Crystal, Symmetry, Method, Shear modulus [GPa]
RbCuPS3, I-42d, ML-r²SCAN+rVV10, 12.1